ML-DFT (r2SCAN) gives BaAcTlO₃ in Imm2 an effective mass of a hole (m*_h) of 1.0 m₀. ML-DFT (r2SCAN) gives LaNdZr₂O₇ in Imma an effective mass of a hole (m*_h) of 1.7 m₀. ML-r2SCAN+rVV10 predicts that RbBaNbS₂O₂ in Cc has an effective mass of a hole (m*_h) of 2.1 m₀. ML-DFT (r2SCAN) predicts that Pb3Zn3(TeO6)(PO4)2 in P321 has an effective mass of a hole (m*_h) of 4 m₀. ML-r2SCAN+rVV10 predicts that C₁₂H₉ClN₂O in P-1 has an effective mass of a hole (m*_h) of 8 m₀. ML-DFT (r2SCAN) gives Li₃Nd(BO₃)₂ in P2₁/c an effective mass of a hole (m*_h) of 3.0 m₀. ML-r2SCAN+rVV10 predicts that MoO(P₂O₇) in P1 has an effective mass of a hole (m*_h) of 6 m₀. ML-DFT (r2SCAN) predicts that SrSm₂BeAsF₇ in C2/c has an effective mass of a hole (m*_h) of 1.3 m₀.